ML-r²SCAN+D3 predicts that amorphous Ge20Ga80 (remark: a learned potential made the glass) has a formation energy of -0.48 eV atom⁻¹.

ML-DFT-r2SCAN gives a-SiO₂/(Al,Mo)Ox/a-HfO₂ (Al:Mo = 75:25 in the interlayer) (remark: a learned potential made the glass; this method failed a lab check; the HfO2 is largely crystalline) a ΔVT of 0.130 V.

ML-r²SCAN+rVV10 gives KMnHgSe₂S in P4̄m2 an estimated energy gap of 0.00 eV.

ML-r²SCAN with HSE06 band edges gives interstitial Cl (Clᵢ) in KCl·H₂O in Cmcm (remark: further charges may be stable) an E(+/0) - E_VBM of 2.15 eV.